{"formula": "C7H12ClO6P", "sg": "P-1", "case": "(010) surface, from the bulk band edges", "xc": "ML-r2SCAN meta-GGA", "valence band maximum below the vacuum level [eV]": 6.3}